Q: What does ML-r²SCAN shifted to the HSE06 gap give for HfO8Sc2Te (space group I-42m, no. 121)?
A: The photon energy at which the direct absorption coefficient reaches 1 μm⁻¹ is 5.1 eV.

Q: What does ML-r²SCAN+rVV10 shifted to the HSE06 gap give for Au3CsRb2Sb2 (space group R-3m, no. 166)?
A: The photon energy at which the direct absorption coefficient reaches 1 μm⁻¹ is 1.8 eV.

Q: What does ML-r²SCAN shifted to the HSE06 gap give for Cr2Na2NpS6 (space group C2/m, no. 12)?
A: The photon energy at which the direct absorption coefficient reaches 1 μm⁻¹ is 2.5 eV.

Q: What does ML-r²SCAN+U+rVV10 shifted to the HSE06 gap give for Br8Hg3Ni (space group C2/m, no. 12)?
A: The photon energy at which the direct absorption coefficient reaches 1 μm⁻¹ is 3.3 eV.

Q: What does ML-r²SCAN shifted to the HSE06 gap give for BaY6O4(AsO4)4 (space group P21/c)?
A: The photon energy at which the direct absorption coefficient reaches 1 μm⁻¹ is 5.9 eV.

Q: What does ML-r²SCAN shifted to the HSE06 gap give for Ge3O24P6Sb2 (space group R3, no. 146)?
A: The photon energy at which the direct absorption coefficient reaches 1 μm⁻¹ is 5.0 eV.

Task: estimate the ML-r²SCAN+rVV10 shifted to the HSE06 gap result for BaO16P4Sb2 (space group R-3, no. 148).
Answer: photon energy at which the direct absorption coefficient reaches 1 μm⁻¹ 6.0 eV

Q: What does ML-r²SCAN shifted to the HSE06 gap give for CuPPbSe2 (space group Cmc2_1, no. 36)?
A: The photon energy at which the direct absorption coefficient reaches 1 μm⁻¹ is 1.2 eV.

Q: What does ML-r²SCAN shifted to the HSE06 gap with spin–orbit coupling give for AgCeCl6Tl (space group Pn-3, no. 201)?
A: The photon energy at which the direct absorption coefficient reaches 1 μm⁻¹ is 1.6 eV.

Task: estimate the ML-r²SCAN+rVV10 shifted to the HSE06 gap result for CuHO5STl (space group P2_1/m, no. 11).
Answer: photon energy at which the direct absorption coefficient reaches 1 μm⁻¹ 4.1 eV

Q: What does ML-r²SCAN+rVV10 shifted to the HSE06 gap give for CeKLiSe3 (space group P2_1/m, no. 11)?
A: The photon energy at which the direct absorption coefficient reaches 1 μm⁻¹ is 2.1 eV.

Task: estimate the ML-r²SCAN shifted to the HSE06 gap result for Ag2CdGeS3Se (space group Cm, no. 8).
Answer: photon energy at which the direct absorption coefficient reaches 1 μm⁻¹ 1.5 eV

Q: What does ML-r²SCAN+rVV10 shifted to the HSE06 gap give for Li4RaBi2 (space group R-3m)?
A: The photon energy at which the direct absorption coefficient reaches 1 μm⁻¹ is 1.3 eV.

Task: estimate the ML-r²SCAN shifted to the HSE06 gap result for Cu3Zr2O7 (space group Cmcm).
Answer: photon energy at which the direct absorption coefficient reaches 1 μm⁻¹ 3.1 eV

Task: estimate the ML-r²SCAN+rVV10 shifted to the HSE06 gap result for K2LaBi3Te4S3 (space group P2/m).
Answer: photon energy at which the direct absorption coefficient reaches 1 μm⁻¹ 2.1 eV

Task: estimate the ML-r²SCAN+rVV10 shifted to the HSE06 gap result for CeCl2GeY (space group P3m1, no. 156).
Answer: photon energy at which the direct absorption coefficient reaches 1 μm⁻¹ 1.0 eV